crystal; theory; remark; Young's modulus E [GPa]
Sb66Sn4Te30 glass; ML-r2SCAN+rVV10; a learned potential made the glass; 27.4